Rough figures, taken from calculations and perturbed at random

Crystal & Space group & System & Method & Remark & Result \\
\hline
α-gallium nitride & - & nearest-neighbor Va_Ga–In_Ga pair & approximate HSE06 & In_Ga–v_Ga can rearrange into a lower defect & (2−/−) double acceptor level above the valence band 2.08 eV \\
cubic diamond (carbon) & - & nearest-neighbor Va_C–O_C pair & approximate HSE06 & - & (+/2+) double donor level above the valence band -0.11 eV \\
monoclinic ZrO2 & P21/c & Mg on Zr's site next to Si on Zr's site & approximate HSE06 & some electrons of Mg_Zr–Si_Zr(-3) may be the host's own & (3−/2−) triple acceptor level above the valence band 4.98 eV \\
2H-aluminum nitride & - & Si_Al defect & approximate HSE06 & - & (−/+) transition level above the valence band 5.47 eV \\
monoclinic HfO2 & P21/c & W on Hf's site next to Zr on Hf's site & approximate HSE06 & - & (+/2+) double donor level above the valence band 3.33 eV \\